Surrogate-model predictions

GaSb [F-43m], interstitial F diffusion, zinc-blende, charge +1 / estimated HSE06 / migration barrier: 1.31 eV
monoclinic Ga2O3, Mo on Ga's site next to interstitial Li / ML-HSE06 (remark: shallow levels aren't counted) / energy of the +3/+2 transition above the valence band top: 1.7 eV
wurtzite GaN, Lu_Ga-Si_Ga complex / ML-predicted HSE06 / complex binding energy for total charge +1: 0.12 eV
cubic diamond (carbon), complex of an Au substitutional and a vanadium substitutional / estimated HSE06 / association energy (positive = bound) for (Au<sub>C</sub>-vanadium<sub>C</sub>)<sup>+1</sup> from Au<sub>C</sub><sup>0</sup> + vanadium<sub>C</sub><sup>+1</sup>: 3.34 eV
silicon, Au on Si's site next to Au on Si's site / estimated HSE06 / binding energy (positive if they attract) (Au_Si(-1) + Au_Si(0) → Au_Si–Au_Si(-1)): 1.57 eV
A-type La2O3, P on the La sublattice with the Ca-on-La substitution as its nearest neighbour / ML-estimated HSE06 / energy released by the reaction Ca_La(-1) + P_La(0) → Ca_La–P_La(-1): 0.23 eV
HfO2 [Pca21], W on Hf's site next to interstitial Cu / ML-estimated HSE06 (remark: shallow levels aren't counted) / -5/-7 thermodynamic level below the CBM: 0.02 eV
α-quartz SiO2, nearest-neighbour pair of P substituting for Si and the C interstitial / ML-estimated HSE06 (remark: shallow levels aren't counted) / ε(+2/+1) − E_V: 1.87 eV
monoclinic ZrO2, Fe_Zr substitution paired with a Fe_Zr substitution / ML-estimated HSE06 / pair binding energy at total charge +2: -0.03 eV
cubic BN, complex of a C atom occupying a B site and a Zr atom occupying a B site / surrogate HSE06 / binding energy of the complex formed via C_B(+1) + Zr_B(0) → C_B–Zr_B(+1): 0.66 eV
α-CaF2, Hf replacing a Ca atom paired with In on the Ca site / ML-estimated HSE06 / binding energy associated with Hf_Ca(+1) + In_Ca(-1) → Hf_Ca–In_Ca(0): 0.98 eV
HfZrO4 [Pc], Ta_Zr substitutional defect in the first coordination shell of an interstitial Be atom, an ordered alloy / ML-HSE06 (remark: shallow levels aren't counted) / charge transition level (-1/-3) below the conduction band minimum: 0.4 eV